Surrogate-model predictions

Within ML-estimated r2SCAN+rVV10, Ti(0001) on InTaO4(010) (wolframite structure) (remark: this method failed a lab check: a work of adhesion's change between two substrates) is found to have a separation work of 3.83 J m-2.

Within ML-estimated r2SCAN+rVV10, tetragonal Mn2Au(110) on hexagonal BeO(11-20) (remark: this method failed a lab check: work of separation) is found to have an ideal work of separation (W_sep) of 0.77 J m-2.

Fm-3m Co2MnGe(100) on Fd-3m LaPt2(100) was studied in ML-estimated r2SCAN+rVV10, where its ideal work of separation (W_sep) equals 3.61 J m-2.

hexagonal SrAg5(0001) on tetragonal Nb5Si3(110) was studied in ML-estimated r2SCAN+rVV10, where its ideal work of separation (W_sep) equals 2.52 J m-2.

Within ML-estimated r2SCAN+rVV10, D019 Ti3Al(0001) on rhombohedral BaGeF6(01-12) (remark: this method failed a lab check: work of separation) is found to have an ideal work of separation (W_sep) of 1.33 J m-2.

hexagonal ZrB2(10-11) on tetragonal Ca4Sb2O(001) was studied in ML-estimated r2SCAN+rVV10 (remark: this method failed a lab check: work of separation), where its ideal work of separation (W_sep) equals 1.67 J m-2.

the interface between AgMg(110) and delafossite-structured PtCoO2(01−12) was studied in ML-estimated r2SCAN+rVV10 (remark: this method has passed no lab check, and failed one on pairs that react), where its separation work equals 2.2 J m-2.

Within ML-estimated r2SCAN+rVV10, P4/nmm SrTiN2(001) on Pnma Ca2Si(001) is found to have an ideal work of separation (W_sep) of 0.94 J m-2.

Within ML-estimated r2SCAN+rVV10, monoclinic Pt3Si(10-1) on tetragonal ZnF2(100) (remark: this method failed a lab check: work of separation) is found to have an ideal work of separation (W_sep) of 0.65 J m-2.

3C-Ag(111) on monoclinic SrAl4O7(001) was studied in ML-estimated r2SCAN+rVV10 (remark: this method failed a lab check: work of separation), where its ideal work of separation (W_sep) equals 1.01 J m-2.

Within ML-estimated r2SCAN+rVV10, F-43m ScPtSb(110) on F-43m InSb(100) is found to have an ideal work of separation (W_sep) of 1.28 J m-2.

Fm-3m ZrC(100) on P63/mmc Ru(10-10) was studied in ML-estimated r2SCAN+rVV10, where its ideal work of separation (W_sep) equals 3.41 J m-2.

Within ML-estimated r2SCAN+rVV10, tetragonal Ti2N(210) on cubic K2Se(110) (remark: this method failed a lab check: work of separation) is found to have an ideal work of separation (W_sep) of 1.1 J m-2.

tetragonal Zr5Te4(100) on cubic Bi2Sn2O7(110) was studied in ML-estimated r2SCAN+rVV10 (remark: this method failed a lab check: work of separation), where its ideal work of separation (W_sep) equals 1.78 J m-2.

P4/mmm CoPt(001) on P63/mmc NiSb(10-10) was studied in ML-estimated r2SCAN+rVV10, where its ideal work of separation (W_sep) equals 2.56 J m-2.

Within ML-estimated r2SCAN+rVV10, cubic HfRu(100) on monoclinic ZrSe3(001) (remark: this method failed a lab check: work of separation) is found to have an ideal work of separation (W_sep) of 3.26 J m-2.

Within ML-estimated r2SCAN+rVV10, CdI2-type PdTe2(0001) on rhombohedral CuRhO2(10-14) (remark: this method failed a lab check: work of separation) is found to have an ideal work of separation (W_sep) of 1.02 J m-2.

hexagonal La(0001) on face-centered cubic Pd(111) was studied in ML-estimated r2SCAN+rVV10, where its ideal work of separation (W_sep) equals 4.31 J m-2.

the interface between Rh(111) and orthorhombic perovskite-structured LaInO3(001) was studied in ML-estimated r2SCAN+rVV10 (remark: this method failed a lab check: a work of adhesion's change between two substrates), where its separation work equals 1.94 J m-2.

CsCl-type TbMg(111) on hexagonal Zr(0001) was studied in ML-estimated r2SCAN+rVV10, where its ideal work of separation (W_sep) equals 2.41 J m-2.

Within ML-estimated r2SCAN+rVV10, orthorhombic Sr2Ta2O7(010) on tetragonal MgSiAs2(001) is found to have an ideal work of separation (W_sep) of 0.62 J m-2.

Within ML-estimated r2SCAN+rVV10, F-43m GaAs(100) on F-43m CdS(100) is found to have an ideal work of separation (W_sep) of 2.21 J m-2.

hexagonal ZrB2(0001) on monoclinic NbTe2(20-1) was studied in ML-estimated r2SCAN+rVV10, where its ideal work of separation (W_sep) equals 2.29 J m-2.

cubic GaAs(100) on monoclinic Ba2ZnO3(001) was studied in ML-estimated r2SCAN+rVV10, where its ideal work of separation (W_sep) equals 1.1 J m-2.

tetragonal NbP(101) on inverse perovskite Ti3AlN(111) was studied in ML-estimated r2SCAN+rVV10, where its ideal work of separation (W_sep) equals 3.85 J m-2.

Within ML-estimated r2SCAN+rVV10, monoclinic Pt3Si(10-1) on tetragonal SrTiN2(001) (remark: this method failed a lab check: work of separation) is found to have an ideal work of separation (W_sep) of 1.9 J m-2.

cubic Ir(110) on rhombohedral RbLaSe2(10-14) was studied in ML-estimated r2SCAN+rVV10 (remark: this method failed a lab check: work of separation), where its ideal work of separation (W_sep) equals 1.65 J m-2.

Within ML-estimated r2SCAN+rVV10, orthorhombic Nb2C(100) on cubic Sc3InN(100) is found to have an ideal work of separation (W_sep) of 3.4 J m-2.

orthorhombic Nb5B6(010) on B3 AlSb(110) was studied in ML-estimated r2SCAN+rVV10 (remark: this method failed a lab check: work of separation), where its ideal work of separation (W_sep) equals 2.95 J m-2.

Pnma NiSi(001) on Pnma BaBr2(101) was studied in ML-estimated r2SCAN+rVV10 (remark: this method failed a lab check: work of separation), where its ideal work of separation (W_sep) equals 0.49 J m-2.

Within ML-estimated r2SCAN+rVV10, tetragonal CuAu(001) on hexagonal CdS(10-10) (remark: this method failed a lab check: work of separation) is found to have an ideal work of separation (W_sep) of 1.56 J m-2.

body-centered cubic W(111) on cubic Ir(110) was studied in ML-estimated r2SCAN+rVV10, where its ideal work of separation (W_sep) equals 6.93 J m-2.